Surrogate-model predictions

Within ML-predicted HSE06, C on Te's site next to a vacancy of Cd in zinc-blende CdTe is found to have a pair binding energy at total charge -3 of -0.52 eV.